Estimates, from a fitted model

For each compound: ML-estimated band gap [electronvolts]; ML-estimated bulk modulus [gigapascals]; ML-estimated volume per atom [Å³]; ML-estimated melting point [kelvins]; ML-estimated low-frequency dielectric constant
Gd₂Ge₀.₁₂Si₁.₈₈O₇ 6.5 140 12.32 1904 11.8
CuCd₂GaS₄ 2.1 71 21.7 1429 9.3
OIN 2.2 10 24.7 321 5.6
P₄Pb₉O₁₅ 3.3 35 16.83 1114 23.5
ZnGeInN3 2.1 160 12.71 1628 10.9
Sb₃S₄Br 1.7 25 25.5 783 64
Cs₄HgS₀.₁₆Se₃.₈₄HO₀.₅ 1.8 15 35.1 736 8.8
Amm2 SnH₅CI₂.₂₈Br₀.₇₂N₂ 1.7 10 20.2 515 7.2
In₀.₅₅K₁.₄₅S₂.₀₅ 2.8 22 29.1 1032 7.8
RbLi₃SnO₄ 4.3 62 12.89 1315 8.4
F4̄3m In₀.₈₇Al₀.₁₃As 0.68 62 27.1 1189 14.4
Tl₂KCrI₆ 1.3 14 38.5 709 11.3
La₂S₂O₉ 7.6 80 13.15 1350 10.4
CaBr₀.₂Cl₁.₈ 7.3 27 28.0 1021 6.6
Ag₂MnSiSe₄ 2.1 52 24.2 1056 9.7
CuGa₀.₅₃In₀.₄₇Se₂ 1.3 61 23.0 1249 11.3